| formula | symmetry | functional | result |
|---|---|---|---|
| Zr6CrSb2(11-21) surface | P-62m | ML-DFT (r2SCAN) | ΔE_H* (r2SCAN) -1.4 eV |
| LiNi3B2(11-22) surface | P6222 | an ML model of the study of adsorption in HSE06+D4 (starting from r2SCAN's structures) | HSE06+D4 adsorption energy of oxygen -1.4 eV |